Estimates, from a fitted model

# ML-estimated highest optical mode frequency [cm^-1]; ML-estimated Debye temperature [kelvins]
Ni₄Ta₂O₉: 809 492
Rb₂ZrH₆ (C2/m): 1556 273
H4C3BrN5: 3563 226
GdNb3O9: 896 465
BaLiAs: 333 263
NaSiO₂: 1026 509
NaBrF₆: 598 234
Sn5O2: 337 197
Zn(GaH₄)₂: 2185 242
Gd₀.₇₅Eu₀.₂₅InO₃: 649 406
CaLaTi3O7: 724 544
HgH12IN4Cl2: 2979 209
C₂Se₂ (Immm): 1236 124
PrIN: 708 192
Fe1.77Sb0.23O4: 752 528
Mn0.75Ni2.25S2: 369 346